According to ML-HSE06 with spin–orbit coupling, a CdSe<sub>0.1875</sub>S<sub>0.8125</sub>/GaSb heterostructure, coherently strained to (001)-oriented GaAs<sub>0.375</sub>Sb<sub>0.625</sub> (remark: this method failed a lab check) has an electron barrier from the first layer into the second of 0.8 eV.